# Machine-learning estimates for possibly hypothetical materials (not first-principles results)

According to ML-r2SCAN+rVV10, Ba8Ag2SrTe5 in Amm2 has a shear modulus of 14.0 GPa.

According to ML-r2SCAN+rVV10, Ca7 In1 Mo1 O10 in R$\bar{3}$m has a shear modulus of 74 GPa.